Estimated by a model fitted to DFT

Calculations on B diffusing interstitially in germanium dioxide (P42/mnm) (rutile, singly positive) with ML-predicted r2SCAN yield a migration barrier of 1.58 eV.
Calculations on a Re–B defect pair (Re_Zr–B_Hf) in ordered Hf0.5Zr0.5O2 (Pc) (chemically ordered alloy) with ML-HSE06 yield a binding energy (positive if they attract) (B_Hf(-2) + Re_Zr(-3) → B_Hf–Re_Zr(-5)) of -0.16 eV.
With ML-r2SCAN, we obtain for F migration by the vacancy mechanism in TiSi2 (Fddd) (C54, on Si's site, paired with a vacancy of Si) a migration barrier of 1.19 eV.
Calculations on a K–Ge defect pair (K_Al–Ge_Al) in wurtzite aluminum nitride (P63mc) with surrogate HSE06 (remark: shallow levels aren't counted) yield a transition level below conduction band (+1/0) of 4.39 eV.
With estimated HSE06, we obtain for an O–F defect pair (O_i–F_i) in bixbyite indium oxide (Ia-3) a binding energy (positive if they attract) (between neutral defects) of 0.77 eV.
Calculations on O-vacancy-assisted migration of O-site I in silica (P3221) (α-quartz, singly positive) with estimated r2SCAN yield a migration barrier of 4.75 eV.
With surrogate r2SCAN, we obtain for Y-vacancy-assisted migration of Y-site Cd in yttrium oxide (Ia-3) (bixbyite, triply negative) a migration barrier of 2.42 eV.
Calculations on Zr diffusing interstitially in tungsten disulfide (P63/mmc) (bulk 2H, singly positive) with surrogate r2SCAN yield a migration barrier of 1.63 eV.
Calculations on Rh-vacancy-assisted migration of Rh-site Ge in rhodium (Fm-3m) (fcc) with surrogate r2SCAN yield a migration barrier of 1.58 eV.
With ML-estimated HSE06, we obtain for a Zr–Zr defect pair (Zr_B–Zr_B) in c-boron nitride a binding energy (positive if they attract) (Zr_B(0) + Zr_B(+1) → Zr_B–Zr_B(+1)) of 0.92 eV.
With ML-HSE06, we obtain for Se on O's site next to a vacancy of O in beta-Ga2O3 (C2/m) a binding energy (positive if they attract) (between neutral defects) of 0.35 eV.
Calculations on a H–Ga defect pair (H_i–Ga_C) in diamond (carbon) with estimated HSE06 (remark: shallow levels aren't counted) yield a transition level below conduction band (-1/-2) of 0.36 eV.